Machine-learning estimates, not calculations

Q: What does ML-predicted r2SCAN+rVV10 give for hexagonal Pt2Si3(0001)/cubic Pd3Sn(100)?
A: The work of separation per unit area is 3.56 J/m2.

Q: What does ML-predicted r2SCAN+rVV10 give for rhombohedral antimony(0001)/rhombohedral molybdenum disulfide (0001) (remark: this method failed a lab check: work of separation)?
A: The work of separation per unit area is 0.28 J/m2.

Task: estimate the ML-predicted r2SCAN+rVV10 result for cubic NiMnSb(110)/tetragonal zinc tin phosphide (110) (remark: this method failed a lab check: work of separation).
Answer: work of separation per unit area 1.95 J/m2

Q: What does ML-predicted r2SCAN+rVV10 give for CuZn(110) in contact with beryllium oxide (11−20) (wurtzite structure) (remark: this method failed a lab check: a work of adhesion's change between two substrates)?
A: The interface separation energy is 0.53 J/m2.

Task: estimate the ML-predicted r2SCAN+rVV10 result for iron(110) in contact with silicon nitride (0001) (β-silicon nitride structure) (remark: this method failed its lab check).
Answer: interface separation energy 3 J/m2

Q: What does ML-predicted r2SCAN+rVV10 give for fcc platinum(110)/M'-GdTaO4(001) (remark: this method failed a lab check: work of separation)?
A: The work of separation per unit area is 1.51 J/m2.

Q: What does ML-predicted r2SCAN+rVV10 give for tantalum nitride (11-20) (P-62m)/tetragonal barium titanate (100) (remark: this method failed a lab check: work of separation)?
A: The work of separation per unit area is 0.89 J/m2.

Task: estimate the ML-predicted r2SCAN+rVV10 result for tetragonal Zr5Te4(110)/orthorhombic CaAg(001).
Answer: work of separation per unit area 1.07 J/m2